Surrogate-model predictions for real and hypothetical materials (not simulated directly).

Within ML-HSE06 with spin–orbit coupling, an indium arsenide/InP0.25As0.75 heterostructure on GaSb(001) (remark: this method failed a lab check) is found to have an electron barrier from InAs into InAs0.75P0.25 of 0.1 eV.

Within ML-HSE06 with spin–orbit coupling, an Al0.25Ga0.75P0.3125Sb0.6875/In0.5Al0.5As0.5625P0.4375 heterostructure on InP(001) (remark: this method failed a lab check) is found to have an electron barrier from Al0.25Ga0.75P0.3125Sb0.6875 into In0.5Al0.5As0.5625P0.4375 of -0.2 eV.

a Ge0.03125Si0.96875/Ge0.46875Si0.53125 heterostructure on Si0.75Ge0.25(001) was studied in ML-HSE06 with spin–orbit coupling (remark: this method failed a lab check), where its electron barrier from Si0.96875Ge0.03125 into Si0.53125Ge0.46875 equals 0.3 eV.

Within ML-HSE06 with spin–orbit coupling, a Ge0.625Si0.375/Ge0.875Si0.125 heterostructure on Si(001) (remark: this method failed a lab check) is found to have an electron barrier from Si0.375Ge0.625 into Si0.125Ge0.875 of 0.1 eV.

an Al0.8125In0.1875As/Al0.6875In0.3125As heterostructure on GaP(001) was studied in ML-HSE06 with spin–orbit coupling (remark: this method failed a lab check), where its electron barrier from In0.1875Al0.8125As into In0.3125Al0.6875As equals 0.0 eV.

Within ML-HSE06 with spin–orbit coupling, Mg0.125Zn0.875O/In0.125Al0.3125Ga0.5625N on GaN(0001) (remark: this method failed a lab check) is found to have an electron barrier from Mg0.125Zn0.875O into In0.125Al0.3125Ga0.5625N of 0.2 eV.

Within ML-HSE06 with spin–orbit coupling, In0.1875Al0.5Ga0.3125N/In0.125Al0.875N on AlN(0001) (remark: this method failed a lab check) is found to have an electron barrier from In0.1875Al0.5Ga0.3125N into In0.125Al0.875N of 0.6 eV.

Within ML-HSE06 with spin–orbit coupling, an Al0.5Ga0.5As0.625P0.375/gallium arsenide heterostructure on GaAs(001) (remark: this method failed a lab check) is found to have an electron barrier from Al0.5Ga0.5As0.625P0.375 into GaAs of -0.2 eV.

In0.25Al0.75N/In0.1875Al0.5625Ga0.25N on GaN(10−10) was studied in ML-HSE06 with spin–orbit coupling (remark: this method failed a lab check), where its electron barrier from In0.25Al0.75N into In0.1875Al0.5625Ga0.25N equals 0.0 eV.

Within ML-HSE06 with spin–orbit coupling, a GaSb0.5As0.5/Al0.1875In0.8125As heterostructure on In0.5625Ga0.4375As(001) (remark: this method failed a lab check) is found to have an electron barrier from GaAs0.5Sb0.5 into In0.8125Al0.1875As of -0.4 eV.

Within ML-HSE06 with spin–orbit coupling, an In0.4375Ga0.5625As0.625P0.375/Ga0.25Al0.75As heterostructure on GaAs0.8125Sb0.1875(001) (remark: this method failed a lab check) is found to have an electron barrier from In0.4375Ga0.5625As0.625P0.375 into Al0.75Ga0.25As of 0.4 eV.

Within ML-HSE06 with spin–orbit coupling, an In0.125Ga0.875As0.4375P0.5625/Al0.5Ga0.5As0.5625P0.4375 heterostructure on GaAs(001) (remark: this method failed a lab check) is found to have an electron barrier from In0.125Ga0.875As0.4375P0.5625 into Al0.5Ga0.5As0.5625P0.4375 of 0.0 eV.

In0.1875Ga0.8125As0.3125P0.6875/GaAs0.0625P0.9375 on Al0.1875Ga0.8125P(001) was studied in ML-HSE06 with spin–orbit coupling (remark: this method failed a lab check), where its electron barrier from In0.1875Ga0.8125As0.3125P0.6875 into GaAs0.0625P0.9375 equals 0.1 eV.

an In0.125Ga0.875As0.6875Sb0.3125/aluminum phosphide heterostructure on GaAs(001) was studied in ML-HSE06 with spin–orbit coupling (remark: this method failed a lab check), where its electron barrier from In0.125Ga0.875As0.6875Sb0.3125 into AlP equals -0.3 eV.

an Al0.9375In0.0625Sb/Al0.9375Ga0.0625As0.1875Sb0.8125 heterostructure on InAs(001) was studied in ML-HSE06 with spin–orbit coupling (remark: this method failed a lab check), where its electron barrier from In0.0625Al0.9375Sb into Al0.9375Ga0.0625As0.1875Sb0.8125 equals -0.1 eV.

a ZnTe0.0625Se0.9375/Ge0.875Si0.125 heterostructure on InP(001) was studied in ML-HSE06 with spin–orbit coupling (remark: this method failed a lab check), where its electron barrier from ZnSe0.9375Te0.0625 into Si0.125Ge0.875 equals -0.3 eV.

Within ML-HSE06 with spin–orbit coupling, InAs0.8125P0.1875/MgS on InP(001) (remark: this method failed a lab check) is found to have an electron barrier from InAs0.8125P0.1875 into MgS of 1.3 eV.

an In0.375Ga0.625As0.4375P0.5625/AlP0.4375As0.5625 heterostructure on GaAs(001) was studied in ML-HSE06 with spin–orbit coupling (remark: this method failed a lab check), where its electron barrier from In0.375Ga0.625As0.4375P0.5625 into AlAs0.5625P0.4375 equals -0.1 eV.

In0.3125Al0.6875As/Cd0.375Mg0.625S0.4375Se0.5625 on GaSb(001) was studied in ML-HSE06 with spin–orbit coupling (remark: this method failed a lab check), where its electron barrier from In0.3125Al0.6875As into Cd0.375Mg0.625S0.4375Se0.5625 equals -0.1 eV.

Within ML-HSE06 with spin–orbit coupling, a Ga0.3125In0.6875As/In0.6875Al0.3125As0.5P0.5 heterostructure on InP(110) (remark: this method failed a lab check) is found to have an electron barrier from In0.6875Ga0.3125As into In0.6875Al0.3125As0.5P0.5 of 0.5 eV.

an Al0.0625In0.9375As/Ga0.3125Al0.6875Sb heterostructure on GaSb(110) was studied in ML-HSE06 with spin–orbit coupling (remark: this method failed a lab check), where its electron barrier from In0.9375Al0.0625As into Al0.6875Ga0.3125Sb equals 1.4 eV.

Within ML-HSE06 with spin–orbit coupling, a germanium/GaP0.0625As0.9375 heterostructure on GaAs(001) (remark: this method failed a lab check) is found to have an electron barrier from Ge into GaAs0.9375P0.0625 of 0.0 eV.

Within ML-HSE06 with spin–orbit coupling, a zinc oxide/Mg0.125Cd0.25Zn0.625O heterostructure on GaN(10−10) (remark: this method failed a lab check) is found to have an electron barrier from ZnO into Mg0.125Cd0.25Zn0.625O of -0.4 eV.

In0.625Ga0.375Sb/InSb on In0.25Al0.75As0.25Sb0.75(001) was studied in ML-HSE06 with spin–orbit coupling (remark: this method failed a lab check), where its electron barrier from In0.625Ga0.375Sb into InSb equals 0.0 eV.